Q: What does ML-G0W0 with spin-orbit coupling give for ZnGeTeO6 (space group P-1)?
A: The estimated bandgap is 4.3 eV.

Task: estimate the ML-HSE06 with spin–orbit coupling result for the Al₀.₈₁₂₅In₀.₁₈₇₅N/Ga₀.₆₈₇₅Al₀.₃₁₂₅N heterojunction (substrate: GaN(101̄0)) (remark: this method failed a lab check).
Answer: valence-band offset (In₀.₁₈₇₅Al₀.₈₁₂₅N minus Al₀.₃₁₂₅Ga₀.₆₈₇₅N) -0.2 eV

Task: estimate the ML-DFT-r2SCAN result for Zn and Rh on each other's sites in FeRh3Zn2 (space group P4/mmm) (charge: 0).
Answer: antisite pair formation energy (nearby sites) 0.9 eV

Task: estimate the ML-DFT-r2SCAN result for KCuPaO₄ (space group No. 148).
Answer: effective mass (holes) 4 mₑ

Task: estimate the ML-DFT-r2SCAN result for PdZn in contact with Ge (111).
Answer: interfacial energy γ 0.7 J/m^2

Q: What does an ML model of a dielectric-dependent hybrid with spin–orbit coupling give for the BiScO₃/YInO₃ heterojunction (substrate: PbSnO₃(001)) (remark: this method failed a lab check)?
A: The valence-band offset (BiScO₃ minus YInO₃) is 0.6 eV.

Task: estimate the ML-DFT-HSE06 result for Sr₃Ga₂Te₆ (space group No. 15).
Answer: formation energy from the elements -1.2 eV atom⁻¹

Q: What does ML-r2SCAN with HSE06 band edges give for a C atom occupying an O lattice site in Ba₂ZrO₄ (space group No. 139) (in the growth regime where the defect forms most readily) (remark: further charges may be stable)?
A: The formation energy with the Fermi level at midgap is 3.0 eV.